Estimates from a network trained on simulations for real and hypothetical materials (not simulated directly):

Mg3Sb in Pm-3n, Sb and Mg on each other's sites, charge: 0 by ML-r²SCAN -> antisite pair formation energy (nearby sites) 1.49 eV
Sn-Pd compound SnPd3 in I4/mmm, paired Sn-on-Pd and Pd-on-Sn antisites, charge: 0 by ML-r²SCAN -> antisite pair formation energy (nearby sites) 1.53 eV
Sr4Al8Zn14Ga in P-6m2, Zn and Al on each other's sites, charge: 0 by ML-r²SCAN -> antisite pair formation energy (nearby sites) -0.11 eV
yttrium platinum silicide (YPtSi2) in Immm, paired Si-on-Pt and Pt-on-Si antisites, charge: 0 by ML-r²SCAN -> antisite pair formation energy (nearby sites) 1.67 eV
Sb2AlSe2 in C2/m, paired Al-on-Sb and Sb-on-Al antisites, charge: 0 by ML-r²SCAN+rVV10 -> antisite pair formation energy (nearby sites) 1.93 eV
magnesium zirconium titanium oxide (Mg16ZrTi7O32) in C2, paired Mg-on-Ti and Ti-on-Mg antisites, charge: 0 by ML-r²SCAN -> antisite pair formation energy (nearby sites) 0.57 eV
hafnium telluride (Hf3Te4) in P6_3/m, paired Hf-on-Te and Te-on-Hf antisites, charge: 0 by ML-r²SCAN -> antisite pair formation energy (nearby sites) 5.90 eV
scandium nickel oxide (ScNi4O8) in R-3m, paired Sc-on-Ni and Ni-on-Sc antisites, charge: 0 by ML-r²SCAN+U -> antisite pair formation energy (nearby sites) 0.59 eV
copper magnesium oxide (Cu2Mg2O3) in I4_1/amd, paired Mg-on-Cu and Cu-on-Mg antisites, charge: 0 by ML-r²SCAN -> antisite pair formation energy (nearby sites) 2.10 eV
TiGeMo6C3 in P2_13, paired Ge-on-Ti and Ti-on-Ge antisites, charge: 0 by ML-r²SCAN -> antisite pair formation energy (nearby sites) 1.79 eV
Th4B2C4O in C2/m, paired Th-on-C and C-on-Th antisites, charge: 0 by ML-r²SCAN -> antisite pair formation energy (nearby sites) 8.17 eV
CdSb2O6 in P4_2/mnm, paired Cd-on-Sb and Sb-on-Cd antisites, charge: 0 by ML-r²SCAN -> antisite pair formation energy (nearby sites) 3.58 eV